# Predictions of a model fitted to DFT for known or invented materials

Task: estimate the ML-DFT-r2SCAN result for crystalline CrC on amorphous HfSiO4 (remark: a learned potential made the glass; this method failed a lab check).
Answer: eWF 4.65 eV

Q: What does ML-DFT-r2SCAN give for the (Mo_Zr + Zr_Mo) defect complex in ZrTiMo [Cmcm] (charge: 0)?
A: The formation energy of a pair of neighbouring anti-site defects is 0.95 eV.